Machine-learning estimates, not calculations

{"compound": "hexagonal CdSe(10-10) on top of Ba2ZnN2(101)", "method": "ML-predicted r²SCAN+rVV10", "work of separation [J/m²]": 1.15}
{"compound": "orthorhombic SrZrO3(001) on top of Ba2BiSbO6(11-20)", "method": "ML-predicted r²SCAN+rVV10", "work of separation [J/m²]": 2.28}
{"compound": "Nb3B4(101) on top of K2Se3(110)", "method": "ML-predicted r²SCAN+rVV10", "remark": "this method failed a lab check: work of separation", "work of separation [J/m²]": 2.32}
{"compound": "Ti(10-11) on top of WSe2(0001)", "method": "ML-predicted r²SCAN+rVV10", "remark": "this method failed a lab check: work of separation", "work of separation [J/m²]": 1.54}
{"compound": "ZnP2(001) on top of CaZnF4(001)", "method": "ML-predicted r²SCAN+rVV10", "work of separation [J/m²]": 0.64}
{"compound": "Sr3Ti2O7(001) on top of LiCl(100)", "method": "ML-predicted r²SCAN+rVV10", "work of separation [J/m²]": 0.52}
{"compound": "Nb(110) in contact with Al2SiO5(001)", "method": "ML-predicted r²SCAN+rVV10", "remark": "this method failed a lab check: a work of adhesion's change between two substrates", "work of separation [J/m²]": 1.63}
{"compound": "Ti5Al2C3(0001) on top of Ta2O5(100)", "method": "ML-predicted r²SCAN+rVV10", "remark": "this method failed a lab check: work of separation", "work of separation [J/m²]": 3.23}